Calculated results with some random noise added

crystal & space group & system & functional & remark & result \\
\hline
α-Al2O3 & R-3c & C on Al's site next to Zr on Al's site & approximate HSE06 & C_Al–Zr_Al(-2) has rearranged away from the named sites; the host may rearrange around C_Al–Zr_Al(-2); C_Al–Zr_Al(-3) has rearranged away from the named sites; the host may rearrange around C_Al–Zr_Al(-3) & ε(3−/2−) − Ev 5.87 eV \\
m-hafnium oxide & - & pair made of yttrium incorporated on the hafnium sublattice and tantalum incorporated on the hafnium sublattice & approximate HSE06 & - & ε(−/0) − Ev 4.91 eV \\
c-silicon & - & pair made of interstitial hydrogen and silver at a substitutional site & approximate HSE06 & - & ε(0/+) − Ev -0.25 eV \\
wurtzite ZnO & P63mc & Cu on Zn's site next to N on O's site & approximate HSE06 & - & ε(0/2+) − Ev 0.74 eV \\
carbon & Fd-3m, #227 & pair made of interstitial hydrogen and a carbon self-interstitial & approximate HSE06 & - & Ec − ε(−/0) 1.36 eV \\
wurtzite aluminum nitride & P6_3mc, #186 & pair made of germanium incorporated on the aluminum sublattice and beryllium incorporated on the aluminum sublattice & approximate HSE06 & - & association energy (> 0 is attractive) for EF at the CBM -0.22 eV \\
4H-silicon carbide & P6_3mc, #186 & pair made of sulfur incorporated on the carbon sublattice and nitrogen incorporated on the carbon sublattice & approximate HSE06 & - & ε(0/+) − Ev 3.29 eV \\
m-zirconia & - & pair made of niobium incorporated on the zirconium sublattice and nitrogen incorporated on the oxygen sublattice & approximate HSE06 & - & association energy (> 0 is attractive) for N(O)^{-} + Nb(Zr)^{+} ⇌ (N(O)–Nb(Zr))^{0} 0.86 eV \\
diamond-cubic germanium & Fd-3m, #227 & pair made of phosphorus at a substitutional site and phosphorus at a substitutional site & approximate HSE06 & - & association energy (> 0 is attractive) for P(Ge)^{+} + P(Ge)^{+} ⇌ (P(Ge)–P(Ge))^{2+} -0.8 eV \\
beta-Ga2O3 & C2/m & Ca on Ga's site next to Mg on Ga's site & approximate HSE06 & - & Ec − ε(2−/−) 2.81 eV \\